Estimates, from a fitted model

For each compound: ML-estimated high-frequency dielectric constant; ML-estimated tensile modulus [GPa]; ML-estimated melting point [K]
beryllium arsenide (BeAs3) 13 109 1125
bismuth platinum selenide (Bi4PtSe7) 18 45.6 1009
neodymium iron selenide (NdFeSe3) 12 77 1419
strontium magnesium iron oxide (Sr2Mg2Fe12O22) 4.8 154 1642
Br5Ce2 (P2_1/m) 4.3 29.6 1015
lithium magnesium beryllium antimonide (LiMg3BeSb3) 10 59 1140
silver hydride (AgH) 7.6 52 696
magnesium iron oxide (Mg0.88Fe0.12O) 3.2 267 2226
magnesium copper sulfide (MgCuS2) 6.9 58 1308
CdSm2S4 (Fd-3m) 5.6 61 1731
LuTa0.8Sb0.2O4 4.2 189 2141
Li2SiSb2 10 39.0 898
In6Cd3Fe3Se14S 7.1 44.9 1186
Bi2S2Te 20 50 1004
rubidium thallium tungsten chloride (Rb3Tl4W2Cl15) 3.5 18.5 687
potassium silver iodide (KAgI2) 3.8 18.0 692